These calculated values have been blurred a little, so none is exact

The P(Si)-C(Si) associate in 4H-carborundum was studied in approximate HSE06, where its binding energy of the complex for C(Si)[0] + P(Si)[1+] + 2 e⁻ ⇌ (C(Si)-P(Si))[1-] (positive = bound) equals 0.32 eV.
Within approximate HSE06, La on Hf's site next to Y on Hf's site in monoclinic HfO2 (space group P21/c) (remark: the host may rearrange around La_Hf–Y_Hf(0)) is found to have a binding energy of the complex for La(Hf)[0] + Y(Hf)[0] ⇌ (La(Hf)-Y(Hf))[0] (positive = bound) of 1.08 eV.
F on O's site next to interstitial H in theta-Al2O3 (space group C2/m) was studied in approximate HSE06, where its binding energy of the complex for neutral defects (positive = bound) equals 4.05 eV.
The Be(i)-B(Ga) associate in wurtzite gallium(III) nitride was studied in approximate HSE06, where its binding energy of the complex for neutral defects (positive = bound) equals 2.04 eV.
Within approximate HSE06, the Y(Zr)-Sr(Hf) associate in ordered Hf0.5Zr0.5O2 (space group Pc) (an ordered alloy) (remark: the host may rearrange around Sr_Hf–Y_Zr(0)) is found to have a binding energy of the complex for neutral defects (positive = bound) of 0.29 eV.